Estimates, from a fitted model

Columns: ML-estimated lattice thermal conductivity [W/(m K)]; ML-estimated Debye temperature Θ_D [kelvins]; ML-estimated thermal conductivity k [W/mK]; ML-estimated atomic volume Ω [Å³]
MnSbPb2Au | 0.89 128 7.6 25
Be<sub>2</sub>CaSb<sub>2</sub> | 7.5 320 7.3 22
Sr2SiTe2O2 | 1.43 229 1.45 24
FeNa<sub>3</sub>P<sub>2</sub> | 2.04 312 2.86 21
BiPdEu | 1.85 162 4.82 25
Bi<sub>2</sub>Mg<sub>2</sub>Sr (space group P-3m1) | 3.95 224 3.72 32
Eu5Al2Bi6 (space group Pbam) | 1.10 151 1.15 33
Mg<sub>2</sub>YbAs<sub>2</sub> | 3.98 309 3.57 23
NbAlFe2 | 22.0 578 19.9 13.0
Lu<sub>2</sub>CaSe<sub>4</sub> | 2.96 221 2.09 26
GeNbRu | 6.4 333 6.3 15.2
KSrSb | 1.21 201 1.45 38
CdAgS2 | 1.15 197 1.40 22
HgS<sub>0.97</sub>Se<sub>0.03</sub> | 0.56 148 0.78 24
Au<sub>3</sub>Os | 2.39 188 24.3 16.0
ZnMn<sub>3</sub>SmRb<sub>7</sub>S<sub>9</sub> | 0.93 207 0.80 28